| compound | functional | remark | electron barrier height [eV] |
|---|---|---|---|
| 1L-MoSSe (S side down) in contact with As (01-12) | ML-r2SCAN+rVV10 with HSE06 band edges | this method failed a lab check | 0.3 |